ML estimates for real and hypothetical materials (not calculations)

ML-r²SCAN+rVV10 run on orthorhombic Sb2TeO5 (#63) finished: effective mass of holes = 1.29 m_0